Machine-learning estimates, not calculations

When hexagonal TiSe (10-10) on a hexagonal AlB2 (10-12) substrate is calculated with ML-r2SCAN+rVV10, the work of separation is 1.52 J/m².

When orthorhombic ScGe (010) on a monoclinic NbTe2 (20-1) substrate is calculated with ML-r2SCAN+rVV10, the work of separation is 1.22 J/m².

When Fd-3m ZrW2(111) on P-62m Pd2Si(11-21) is calculated with ML-r2SCAN+rVV10, the work of separation is 4.4 J/m².

When orthorhombic WTe2 (001) on a cubic Nb (110) substrate is calculated with ML-r2SCAN+rVV10, the work of separation is 1.62 J/m².